Surrogate-model predictions for real and hypothetical materials (not simulated directly):

LaHf2Bi5 (P4/nmm); ML-r²SCAN+rVV10; perceptual lightness L*: 79
La2Pt (Fm-3m); ML-r2SCAN meta-GGA; ε″ (interband, 1 eV): 28